{"formula": "Al3Rh on amorphous HfO2", "xc": "ML-r2SCAN", "remark": "a learned potential made the glass; this method failed a lab check", "WF_eff [eV]": 3.46}
{"formula": "BaGa/HfO2, with 2 interfacial O atoms per nm²", "xc": "ML-r2SCAN", "remark": "a learned potential made the glass; this method failed a lab check", "WF_eff [eV]": 3.35}
{"formula": "crystalline Ta3TiC4/ZrO2, with 7 interfacial O atoms per nm²", "xc": "ML-r2SCAN", "remark": "a learned potential made the glass; this method failed a lab check", "WF_eff [eV]": 3.81}
{"formula": "LuMg/ZrO2", "xc": "ML-r2SCAN", "remark": "a learned potential made the glass; this method failed a lab check", "WF_eff [eV]": 3.56}